Crystal	Symmetry	System	Functional	Remark	Result
InGaAs2/a-Si0.9Ti0.1O1.22N0.52 interface	-	-	ML-r2SCAN with hybrid band edges	a learned potential made the glass; this method failed a lab check	band offset CBM(Si0.9Ti0.1O1.22N0.52) − CBM(InGaAs2) 2.98 eV
(YH4)2VOF4·H2O	#14	-	ML-r2SCAN+U+rVV10	-	formation enthalpy -1.81 eV atom⁻¹
CsTcO4	#88	O–Tc antisite pair, charge: 0	ML-r2SCAN+U	-	formation energy of a close antisite pair 6.32 eV
amorphous Co47Nb38Zr15 oxide	-	-	ML-r2SCAN+rVV10	a learned potential made the glass	ΔE_f -2.62 eV atom⁻¹